Machine-learning estimates, not calculations

Compound, System, Theory, Remark, Transition level above valence band (-3/-5) [eV]
monoclinic HfO2, B_Hf-V_Hf associate, ML-HSE06, shallow levels aren't counted, 2.39